Na3ZnAg3F8 (P63mc) was studied in ML-r2SCAN, where its strongest infrared line's intensity equals 629 km/mol.
Ra5Al2Sb6 (Pbam) was studied in ML-r2SCAN+rVV10 and r2SCAN, where its strongest infrared line's intensity equals 546 km/mol.